Machine-learning estimates, not calculations

beta-gallium sesquioxide (No. 12), Li-for-Ga substitution complexed with a C-for-Ga substitution (LiGa–CGa) by surrogate HSE06 => association energy for Fermi level in the middle of the gap (isolated defects minus complex) 1.4 eV